Surrogate-model predictions for known or invented materials

[ML-r²SCAN] (100) Y2ZrO5 surface [C2/c]: ionization potential (IP) = 5.62 eV